Rough figures, taken from calculations and perturbed at random

compound, space group, case, functional, remark, result
4H-SiC, P63mc, substitutional F on the C sublattice next to Si at a C site, approximate HSE06, -, position of the +1/0 level above the VBM 2.87 eV
cubic Y2O3, -, Al substituting for Y paired with a Hf atom occupying an Y site, approximate HSE06, -, transition level above valence band (+2/+1) 0.3 eV
wurtzite AlN, -, boron at an aluminum site paired with a Ca_Al substitution, approximate HSE06, -, fixed-charge binding energy for B_Al(+1) + Ca_Al(0) → B_Al–Ca_Al(+1) 1.3 eV
HfZrO4, Pc, "complex of substitutional magnesium on the hafnium sublattice and strontium at a hafnium site, an ordered alloy", approximate HSE06, the host may rearrange around Mg_Hf–Sr_Hf(+1); the host may rearrange around Mg_Hf(+1); a lower state of Mg_Hf(+1) may be missing, binding energy (attraction positive) for Mg_Hf(+1) + Sr_Hf(0) → Mg_Hf–Sr_Hf(+1) 1.27 eV